trigonal Ti6Al6V8ZnFe5 (space group P31m, no. 157), (11-22) surface by ML-r2SCAN meta-GGA => work function 4.0 eV
IrGe contact to AlSb(001) by ML-r2SCAN meta-GGA => interface energy 0.4 J/m²
monoclinic KS2O3 (space group Cc, no. 9), (10-1) surface, from the bulk band edges by ML-r2SCAN meta-GGA => ionization energy 6.3 eV
tetragonal PbWS4 (space group I4_1/a, no. 88) by ML-r2SCAN+rVV10 => bulk modulus 39 GPa
Te4MoW2Se2 (space group P-1) by ML-evGW0 => estimated band gap 0.9 eV
SrHf2O5 (space group Fddd), (111) surface by ML-r2SCAN meta-GGA => ionization energy 5.5 eV
glassy Sb35As27S36Se2 by ML-HSE06 hybrid DFT (remark: a learned potential made the glass) => estimated gap without tail states 1.8 eV
Zn0.5Mg0.5Se0.75Te0.25/Zn0.375Cd0.1875Mg0.4375Se heterojunction, coherently strained to (001)-oriented InP by ML-HSE06 + spin-orbit coupling (remark: this method failed a lab check) => hole barrier from the first layer into the second 0.4 eV